Estimated by a model fitted to DFT

## Fe$_2$B (101) [I4/mcm] deposited on ZnGeN$_2$ (100) [Pna2$_1$]
ML-r2SCAN+rVV10 results
remark: this method failed a lab check: work of separation
work of separation: 2.55 J/m²

## NiSb$_2$ (101) [Pnnm] deposited on Ba$_4$As$_2$O (110) [I4/mmm]
ML-r2SCAN+rVV10 results
remark: this method failed a lab check: work of separation
work of separation: 0.74 J/m²